At the ML-r²SCAN level, the (10-1) surface of lithium hexafluoroaluminate (Li3AlF6) [No. 14] shows a surface energy σ of 0.63 J m⁻².